compound  symmetry  functional  estimated electronic band gap [eV]
Sr3In12Cu2Sn4  Pmmm  ML-r2SCAN meta-GGA  0.00